C21H28Cl6O3 (P1); ML-r2SCAN+rVV10; m_e* 11 m_0